formula; method; remark; work of separation per unit area [J/m2]
cubic LaPt2(100) grown on hexagonal gallium(II) sulfide (0001); ML-r2SCAN+rVV10; this method failed a lab check; 1.01
orthorhombic potassium trisulfide (010) grown on cubic barium fluoride (110), fit 2; ML-r2SCAN+rVV10; this method failed a lab check; 0.49
Fd-3m Si(110) on F-43m LiZnP(110); ML-r2SCAN+rVV10; this method failed a lab check; 2.12
α-Ta(110) grown on tetragonal boron arsenate (100); ML-r2SCAN+rVV10; this method failed a lab check; 3.87
cubic gallium arsenide (111)A grown on BaZn2As2(0001) [P-3m1], fit 2; ML-r2SCAN+rVV10; this method failed a lab check; 1.12
cubic YPt3(100) grown on tetragonal yttrium disilicide (001); ML-r2SCAN+rVV10; this method failed a lab check; 5.43
rhombohedral bismuth selenide (0001) grown on cubic calcium oxide (100); ML-r2SCAN+rVV10; this method failed a lab check; 0.35
P6/mmm TiB2(10-11) on Cmcm Gd3NbO7(111); ML-r2SCAN+rVV10; this method failed a lab check; 1.79
cubic Cu3Au(100) grown on rhombohedral barium hexafluoronickelate(IV) (11-20); ML-r2SCAN+rVV10; this method failed a lab check; 1.84
tetragonal diplatinum silicide (100) grown on hexagonal tungsten diselenide (0001), fit 2; ML-r2SCAN+rVV10; this method failed a lab check; 0.63
trigonal platinum diselenide (0001) grown on tetragonal ditantalum boride (101); ML-r2SCAN+rVV10; this method failed a lab check; 2.26
hexagonal Ta4AlC3(0001) grown on hexagonal BaAgSb(0001); ML-r2SCAN+rVV10; this method failed a lab check; 0.75
α-Ta(100) grown on NaCl-type potassium hydride (100); ML-r2SCAN+rVV10; this method failed a lab check; 0.91
tetragonal calcium molybdate (001) grown on tetragonal KAgO(110); ML-r2SCAN+rVV10; this method failed a lab check; 0.51
tetragonal NbPd3(001) grown on hexagonal indium nitride (11-20); ML-r2SCAN+rVV10; this method failed a lab check; 3.44
Fm-3m ThN(111) on P-3m1 La2O3(0001); ML-r2SCAN+rVV10; this method failed a lab check; 1.72
hexagonal magnesium(0001) grown on pyroxene-type BiGaO3(001); ML-r2SCAN+rVV10; this method failed a lab check; 1.36
low-temperature chromium triiodide (0001) grown on trigonal silica(01-11); ML-r2SCAN+rVV10; this method failed a lab check; 0.18
monoclinic aluminum niobate (110) grown on monoclinic Bi2Se3O10(110); ML-r2SCAN+rVV10; this method failed a lab check; 0.73
cubic indium phosphide (110) grown on tetragonal copper gallium telluride (110); ML-r2SCAN+rVV10; this method failed a lab check; 1.40
P63/mmc Zr(10-11) on Fm-3m Au(111), fit 4; ML-r2SCAN+rVV10; this method failed a lab check; 3.86
tetragonal niobium phosphide (001) grown on monoclinic hafnium tritelluride (001); ML-r2SCAN+rVV10; this method failed a lab check; 2.31
Fm-3m Al(100) on Cmcm InVO4(001); ML-r2SCAN+rVV10; this method failed a lab check; 1.77
α-Li2O(111) grown on orthorhombic barium iodide (001); ML-r2SCAN+rVV10; this method failed a lab check; 0.29
cubic LaRu2(111) grown on columbite-type magnesium niobate (100); ML-r2SCAN+rVV10; this method failed a lab check; 2.71
P42/nmc ZrO2(001) on Cmmm BiTi8O7(010); ML-r2SCAN+rVV10; this method failed a lab check; 1.91
body-centered cubic niobium(110) grown on orthorhombic AlO2H(100); ML-r2SCAN+rVV10; this method failed a lab check; 0.87
trigonal hafnium disulfide (0001) grown on monazite-type lanthanum vanadate (001); ML-r2SCAN+rVV10; this method failed a lab check; 0.33
cubic gallium phosphide (110) grown on trigonal titanium disulfide (0001); ML-r2SCAN+rVV10; this method failed a lab check; 0.30
face-centered cubic lead(111) grown on rhombohedral germanium telluride (11-20); ML-r2SCAN+rVV10; this method failed a lab check; 0.61
cubic magnesium sulfide (100) grown on orthorhombic scandium(III) telluride (001); ML-r2SCAN+rVV10; this method failed a lab check; 0.45
trigonal CaZn2P2(0001) grown on orthorhombic silicon disulfide (010); ML-r2SCAN+rVV10; this method failed a lab check; 0.29